Surrogate-model predictions for possibly hypothetical materials

K/H-terminated diamond (110) Schottky contact
functional: ML-DFT-r2SCAN
interface energy per unit area: -0.6 J m-2

Ti4WRu3 (P4/mmm)
functional: ML-DFT-r2SCAN
predicted electronic band gap: 0.0 eV

non-crystalline Al₂₃.₂Y₁₈.₂O₅₁.₆N₇
functional: ML-r²SCAN+rVV10
remark: a learned potential made the glass
elastic modulus (E): 126 GPa

BaU (Pm3̄m)
functional: ML-DFT-r2SCAN
predicted electronic band gap: 0.0 eV